Approximate values from a learned model for materials that may not exist (not calculations):

Task: estimate the ML model of a dielectric-dependent hybrid+SOC result for the PbZr0.5Hf0.5O3/AgNbO3 heterojunction, coherently strained to (001)-oriented BaSn0.25Ge0.75O3 (remark: this method failed a lab check).
Answer: valence-band edge of PbZr0.5Hf0.5O3 above that of AgNbO3 0.11 eV

Q: What does an ML model of a dielectric-dependent hybrid+SOC give for the La0.5Y0.5GaO3/AgNbO3 heterojunction, coherently strained to (001)-oriented SrTiO3 (remark: this method failed a lab check)?
A: The valence-band edge of La0.5Y0.5GaO3 above that of AgNbO3 is -1.06 eV.

Q: What does an ML model of a dielectric-dependent hybrid+SOC give for the YGaO3/Sr0.5Pb0.5Hf0.5Ti0.5O3 heterojunction, coherently strained to (001)-oriented LaAl0.5Ga0.5O3 (remark: this method failed a lab check)?
A: The valence-band edge of YGaO3 above that of Sr0.5Pb0.5Hf0.5Ti0.5O3 is -1.26 eV.

Task: estimate the ML model of a dielectric-dependent hybrid+SOC result for the LaAl0.25Y0.75O3/PbHfO3 heterojunction, coherently strained to (001)-oriented GdScO3 (remark: this method failed a lab check).
Answer: valence-band edge of LaAl0.25Y0.75O3 above that of PbHfO3 -0.66 eV

Task: estimate the ML model of a dielectric-dependent hybrid+SOC result for the PbSnO3/BaTi0.25Ge0.75O3 heterojunction, coherently strained to (001)-oriented PbSnO3 (remark: this method failed a lab check).
Answer: valence-band edge of PbSnO3 above that of BaTi0.25Ge0.75O3 0.40 eV

Task: estimate the ML model of a dielectric-dependent hybrid+SOC result for the KTa0.25Sb0.75O3/LaAl0.25In0.75O3 heterojunction, coherently strained to (001)-oriented KTa0.25Sb0.75O3 (remark: this method failed a lab check).
Answer: valence-band edge of KTa0.25Sb0.75O3 above that of LaAl0.25In0.75O3 -0.81 eV

Q: What does an ML model of a dielectric-dependent hybrid+SOC give for PbGeO3/KTa0.25Nb0.75O3 on KTaO3(001) (remark: this method failed a lab check)?
A: The valence-band edge of PbGeO3 above that of KTa0.25Nb0.75O3 is 0.81 eV.

Q: What does an ML model of a dielectric-dependent hybrid+SOC give for the LaInO3/LaAlO3 heterojunction, coherently strained to (001)-oriented YLuO3 (remark: this method failed a lab check)?
A: The valence-band edge of LaInO3 above that of LaAlO3 is -0.02 eV.